Estimated by a model fitted to DFT

ML-estimated r2SCAN+rVV10 predicts that PtIn2(111) (Fm-3m) on a CdSe(111)A (F-43m) substrate (remark: this method failed a lab check: work of separation) has an ideal work of separation (W_sep) of 0.97 J/m^2.

ML-estimated r2SCAN+rVV10 predicts that F-43m ScAuSn(100) on P4/nmm PrOCl(001) has an ideal work of separation (W_sep) of 0.45 J/m^2.

ML-estimated r2SCAN+rVV10 predicts that HfW2(100) (Fd-3m) on an Y2C3(100) (I-43d) substrate has an ideal work of separation (W_sep) of 3.6 J/m^2.

ML-estimated r2SCAN+rVV10 gives Sr2NBr(10-14) (R-3m) on a KMgF3(110) (Pm-3m) substrate an ideal work of separation (W_sep) of 0.57 J/m^2.

ML-estimated r2SCAN+rVV10 predicts that Y2BiO2(103) (I4/mmm) on a Mo(110) (Im-3m) substrate has an ideal work of separation (W_sep) of 2.28 J/m^2.

ML-estimated r2SCAN+rVV10 predicts that CoSi(100) (P2_13) on an IrAs3(100) (Im-3) substrate (remark: this method failed a lab check: work of separation) has an ideal work of separation (W_sep) of 1.94 J/m^2.

ML-estimated r2SCAN+rVV10 gives MoO2(100) (P2_1/c) on a LaRh(001) (Cmcm) substrate an ideal work of separation (W_sep) of 1.81 J/m^2.

ML-estimated r2SCAN+rVV10 predicts that Al(111) in contact with MoN-terminated MoN(11−20) (remark: this method has passed no lab check, and failed one on pairs that react) has a separation work of 3.2 J/m^2.

ML-estimated r2SCAN+rVV10 predicts that UO3(100) (Pm-3m) on a PbZrO3(001) (Pbam) substrate has an ideal work of separation (W_sep) of 1.28 J/m^2.

ML-estimated r2SCAN+rVV10 gives Tl(10-11) (P6_3/mmc) on a C(0001) (P6_3/mmc) substrate an ideal work of separation (W_sep) of 0.39 J/m^2.

ML-estimated r2SCAN+rVV10 predicts that Cmcm CaTi2O4(010) on R-3m B6P(01-12) (remark: this method failed a lab check: work of separation) has an ideal work of separation (W_sep) of 3.27 J/m^2.

ML-estimated r2SCAN+rVV10 predicts that TiB(001) (Pnma) on a RbLuSe2(10-14) (R-3m) substrate (remark: this method failed a lab check: work of separation) has an ideal work of separation (W_sep) of 1.19 J/m^2.